Ba0.5Pb0.5Zr0.5Ti0.5O3/Sr0.5Pb0.5Hf0.75Ti0.25O3 heterojunction, pseudomorphic on BaTiO3(001); an ML model of a dielectric-dependent hybrid+SOC (remark: this method failed a lab check); electron barrier from the first layer into the second 0.2 eV
Ba0.5Pb0.5Zr0.25Hf0.75O3/PbSnO3 on Ba0.5Pb0.5HfO3(001); an ML model of a dielectric-dependent hybrid+SOC (remark: this method failed a lab check); electron barrier from the first layer into the second -1.5 eV
SrSn0.25Zr0.75O3/CaZrO3 heterojunction, pseudomorphic on La0.5Bi0.5In0.5Y0.5O3(001); an ML model of a dielectric-dependent hybrid+SOC (remark: this method failed a lab check); electron barrier from the first layer into the second -0.2 eV
SrHf0.25Zr0.75O3/Ba0.5Sr0.5Zr0.75Sn0.25O3 heterojunction, pseudomorphic on Ca0.5Pb0.5HfO3(001); an ML model of a dielectric-dependent hybrid+SOC (remark: this method failed a lab check); electron barrier from the first layer into the second 0.0 eV
SrSnO3/KTaO3 heterojunction, pseudomorphic on NdGaO3(001); an ML model of a dielectric-dependent hybrid+SOC (remark: this method failed a lab check); electron barrier from the first layer into the second -0.6 eV
β-Al0.25In0.25Ga1.5O3/β-In0.5Al1.5O3 heterojunction, pseudomorphic on β-In0.5Ga1.5O3(010); an ML model of a dielectric-dependent hybrid+SOC (remark: this method failed a lab check); electron barrier from the first layer into the second 0.8 eV
SrTi0.75Zr0.25O3/KSb0.75Nb0.25O3 heterojunction, pseudomorphic on Ba0.5Pb0.5TiO3(001); an ML model of a dielectric-dependent hybrid+SOC (remark: this method failed a lab check); electron barrier from the first layer into the second -1.1 eV
β-In0.25Ga1.75O3/β-AlGaO3 on β-Al0.25In0.5Ga1.25O3(001); an ML model of a dielectric-dependent hybrid+SOC (remark: this method failed a lab check); electron barrier from the first layer into the second 0.9 eV